Formula & Space group & Functional & Electron work function [eV] \\
\hline
hexagonal Sb4 W5 (0001) & P6_3/mcm, #193 & ML-DFT (r2SCAN) & 4.3 \\
hexagonal Os1 Ru3 (10-12) & P6_3/mmc, #194 & ML-DFT (r2SCAN) & 4.7 \\
CrB-type manganese monoboride (150) & - & ML-r2SCAN+rVV10 & 4.8 \\
tetragonal Ag1 Mg1 Sr6 (112) & I4/mmm, #139 & ML-r2SCAN+rVV10 & 2.7 \\